{"formula": "V9PbSe8S12F4", "sg": "P-3m1", "xc": "ML-r2SCAN", "E_f [eV atom⁻¹]": -1.23}
{"formula": "Sc4W2Sn3Re3", "sg": "C2/c", "xc": "ML-r2SCAN", "E_f [eV atom⁻¹]": -0.33}
{"formula": "rhombohedral HfO₅₆Pa₁₆Ti₇", "sg": "R3̄, rhombohedral", "xc": "ML-r2SCAN", "E_f [eV atom⁻¹]": -3.67}
{"formula": "monoclinic AuPd₈Zn₂", "sg": "C2/m, monoclinic", "xc": "ML-r2SCAN", "E_f [eV atom⁻¹]": -0.26}
{"formula": "tetragonal Rh₃SnZn₄", "sg": "P4/mmm, tetragonal", "xc": "ML-r2SCAN", "E_f [eV atom⁻¹]": -0.38}
{"formula": "Li2ZnAgN2S2", "sg": "Fmm2", "xc": "ML-r2SCAN+rVV10", "E_f [eV atom⁻¹]": -0.57}
{"formula": "monoclinic F₈Mg₃Pu", "sg": "C2/m, monoclinic", "xc": "ML-r2SCAN", "E_f [eV atom⁻¹]": -3.79}
{"formula": "trigonal As₃LaZn₃", "sg": "P3̄m1, trigonal", "xc": "ML-r2SCAN+rVV10", "E_f [eV atom⁻¹]": -0.70}